K6Sn2O7 [No. 14], fluorine on the oxygen site | ML-DD-RSH-CAM (remark: further charges may be stable) | transition level below conduction band (+1/0): 1.40 eV